{"formula": "Mo5Si3 on c-BN(110)", "xc": "ML-r2SCAN with HSE06 band edges", "remark": "this method failed a lab check", "electron barrier [eV]": 2.96}
{"formula": "Sn2VO(PO4)2", "sg": "P21/c, no. 14", "xc": "ML-r2SCAN+U", "hole mass [m_e]": 18.5}
{"formula": "Pb(100) contact to 1L MoSSe (S side down)", "xc": "ML-r2SCAN+rVV10", "unrelaxed work of separation [J/m²]": 0.42}
{"formula": "amorphous Al66Ni22Si12 oxide", "xc": "ML-r2SCAN+rVV10", "remark": "a learned potential made the glass", "density [g/cm³]": 3.41}
{"formula": "amorphous Co50Nb50 oxide", "xc": "ML-r2SCAN+rVV10", "remark": "a learned potential made the glass", "density [g/cm³]": 4.80}
{"formula": "AgPt7Ga2Te2", "sg": "I4/mmm", "xc": "ML-DFT-r2SCAN", "plasma frequency [eV]": 4.40}
{"formula": "Mg(NbF6)Br", "sg": "P-1, no. 2", "xc": "ML-DFT-HSE06", "estimated band gap [eV]": 3.91}
{"formula": "Ag3NbTe2S2", "sg": "Cmm2, no. 35", "case": "neutral vacancy on the S sublattice, S-rich chemical potentials", "xc": "ML-r2SCAN+rVV10", "formation energy [eV]": 2.87}